A fitted model's guesses for materials that may not exist (not simulated directly)

trigonal CaMn2Bi2 in P-3m1, at 300 kelvin by ML-r2SCAN+rVV10 -> anharmonic linewidth/frequency (heat-capacity-weighted, %) 1.24
orthorhombic SrMg5Ga2 in Immm by ML-DFT-r2SCAN -> lowest principal unscreened plasma frequency 4.18 eV
cubic AuRh3Cu4In8 in Pm-3m by ML-DFT-r2SCAN -> density of states at the Fermi level 0.343 per eV per atom
cubic Ca3TiZr2N6 in P-43n by ML-DFT-r2SCAN -> F_vib(1000 K) -213 meV per atom